All results below come from a machine-learned surrogate that estimates what the named method would give; none is a calculation or measurement. Some random noise has been added.

System: the H_i defect at the interface of Si(111) with an overlayer of Au3Zn (remark: an idealized interface); functional: ML-estimated r²SCAN; dopant segregation energy: about -1.0 eV.
If you need the binding energy (energy released when two neutral defects form a neutral pair) for an added Ni atom on top of the layer directly beside Ga occupying one Mo site in single-layer MoS2, ML-estimated HSE gives 3.26 eV.
Turning to the CoSi2 (fluorite type)/SiGe(110) interface with an interstitial Li atom (remark: an idealized interface), the ML-estimated r²SCAN interface segregation energy (referenced to the dopant inside the semiconductor, negative if the best interface site attracts it) amounts to about -0.77 eV.
Note that the ML-estimated HSE incremental interstitial binding energy for the Se3V cluster in diamond-cubic germanium after capturing a single Al interstitial (remark: all defects neutral) is 2.3 eV.
